Estimates from a network trained on simulations for known or invented materials

| Formula | Space group | System | Method | Remark | Result |
|---|---|---|---|---|---|
| Ti5Co8Cu5Pt2 | P4/mmm, No. 123 | - | ML-DFT-r2SCAN | - | estimated Eg 0.00 eV |
| Lu2In (013) surface | Pnma, No. 62 | - | ML-DFT-r2SCAN | - | work function φ 3.70 eV |
| amorphous silicon-arsenic-tellurium-selenium (10 at.% Si, 48 at.% As, 19 at.% Te and 23 at.% Se) | - | - | ML-r²SCAN with HSE06's shift | a learned potential made the glass; this method failed a lab check | estimated optical band gap Eg from the Tauc plot 1.09 eV |
| Mg3In2Sn4 | C2/m, No. 12 | - | ML-DFT-r2SCAN | - | estimated Eg 0.00 eV |
| AgNbSiS4 | R-3m | (0001) surface | ML-RPBE | - | *OH adsorption energy ΔE from RPBE 1.02 eV |
| ZnCrO4 | Cmcm, No. 63 | - | ML-DFT-r2SCAN | - | r2SCAN electronic dielectric constant 4.45 |
| Ba2TiO4 (110) surface | I4/mmm, No. 139 | from the bulk band edges | ML-DFT-r2SCAN | - | IP 5.40 eV |
| La0.5Y0.5ScO3/Na0.5Ag0.5TaO3, (001) orientation, at the in-plane lattice constant of BaTiO3 | - | - | an ML model of a dielectric-dependent hybrid+SOC | this method failed a lab check | CBO (second layer relative to the first layer) -2.34 eV |
| ZrAuTl | F-43m, No. 216 | - | ML-DFT-r2SCAN | - | incompressibility 113 GPa |
| TlSb4F13 | I-4, No. 82 | - | ML-DFT-r2SCAN | - | electronic contribution to the dielectric constant 2.82 |
| TiCuAs (210) surface | Pnma, No. 62 | - | ML-DFT-r2SCAN | - | ΔE_ads(H2O) at the r²SCAN level -0.87 eV |
| Sr | P63/mmc, No. 194 | isolated Ge solute atom | ML-DFT-r2SCAN | - | heat of solution ΔH_sol from the pure element -0.74 eV |